Estimates for ideal, clean interfaces

formula; method; work of separation [J/m²]
TaO₂(110)/ErAs(100); estimated r²SCAN+rVV10; 1.4
LaZn₅(0001)/Cr(111); estimated r²SCAN+rVV10; 3.22